# Properties predicted by machine learning for known or invented materials

With ML-DFT-r2SCAN, we obtain for rhenium in copper at 850 K a GB segregation free energy of -0.26 eV. Calculations on oxygen in nickel at 600 K with ML-DFT-r2SCAN yield a GB segregation free energy of -1.31 eV. Calculations on strontium in molybdenum at 450 K with ML-DFT-r2SCAN yield a GB segregation free energy of -2.25 eV. Calculations on mercury in hexagonal close-packed cobalt at 550 K with ML-DFT-r2SCAN yield a GB segregation free energy of -0.64 eV. Calculations on boron in gold at 600 K with ML-DFT-r2SCAN yield a GB segregation free energy of -0.24 eV. Calculations on zinc in aluminum at 500 K with ML-DFT-r2SCAN yield a GB segregation free energy of -0.16 eV. With ML-DFT-r2SCAN, we obtain for Tl in Ag at 800 K a GB segregation free energy of -0.23 eV. With ML-DFT-r2SCAN, we obtain for phosphorus in titanium at 650 K a GB segregation free energy of -0.67 eV. Calculations on boron in nickel at 900 K with ML-DFT-r2SCAN yield a GB segregation free energy of -1.58 eV. With ML-DFT-r2SCAN, we obtain for iron in tungsten at 400 K a GB segregation free energy of -0.96 eV. With ML-DFT-r2SCAN, we obtain for tantalum in ruthenium at 450 K a GB segregation free energy of -0.26 eV. With ML-DFT-r2SCAN, we obtain for hafnium in nickel at 400 K a GB segregation free energy of -0.91 eV. Calculations on magnesium in platinum at 400 K with ML-DFT-r2SCAN yield a GB segregation free energy of -0.02 eV. With ML-DFT-r2SCAN, we obtain for tungsten in aluminum at 750 K a GB segregation free energy of -0.35 eV. With ML-DFT-r2SCAN, we obtain for Na in Ti at 600 K a GB segregation free energy of -0.27 eV. With ML-DFT-r2SCAN, we obtain for fluorine in gold at 500 K a GB segregation free energy of -0.47 eV. With ML-DFT-r2SCAN, we obtain for sulfur in nickel at 800 K a GB segregation free energy of -1.20 eV. Calculations on potassium in gold at 400 K with ML-DFT-r2SCAN yield a GB segregation free energy of -1.05 eV. Calculations on yttrium in nickel at 900 K with ML-DFT-r2SCAN yield a GB segregation free energy of -1.66 eV. Calculations on oxygen in copper at 500 K with ML-DFT-r2SCAN yield a GB segregation free energy of -0.87 eV. With ML-DFT-r2SCAN, we obtain for hydrogen in aluminum at 850 K a GB segregation free energy of -0.18 eV. With ML-DFT-r2SCAN, we obtain for iron in platinum at 550 K a GB segregation free energy of 0.08 eV. Calculations on Na in Ru at 900 K with ML-DFT-r2SCAN yield a GB segregation free energy of -0.92 eV. With ML-DFT-r2SCAN, we obtain for Cr in Rh at 600 K a GB segregation free energy of -0.11 eV.